## Ba2HoSbO6 in P21/c
ML-DFT-HSE06 results
ion-clamped dielectric constant: 3.8

## K5La3Y2Si5Se20 in P-1
ML-DFT-r2SCAN results
ion-clamped dielectric constant: 5.1

## SrLu2S4 in Cmcm
ML-DFT-r2SCAN results
electronic contribution to the dielectric constant from r2SCAN: 5.6

## Ca2GeF6 in P-1, no. 2
ML-DFT-HSE06 results
ion-clamped dielectric constant: 2.5

## NaOCN in R3m, no. 160
ML-DFT-r2SCAN results
electronic contribution to the dielectric constant from r2SCAN: 2.1

## Ba4Sc2O7 in P2_1/c, no. 14
ML-DFT-HSE06 results
ion-clamped dielectric constant: 3.5

## Rb3HgNi2F9 in P-3m1
ML-r2SCAN+U and HSE06 results
ion-clamped dielectric constant: 2.4

## MoTe2O7 in P21/c
ML-DFT-r2SCAN results
ion-clamped dielectric constant: 4.4

## LiHfNiGa in F-43m, no. 216
ML-DFT-r2SCAN results
electronic contribution to the dielectric constant from r2SCAN: 21

## Ca3P14 in P2_1/c, no. 14
ML-DFT-r2SCAN results
ion-clamped dielectric constant: 7.4

## MgZn2S3 in Cc
ML-DFT-r2SCAN results
ion-clamped dielectric constant: 4.8

## La3Gd2F15 in Pnma, no. 62
ML-DFT-HSE06 results
ion-clamped dielectric constant: 2.5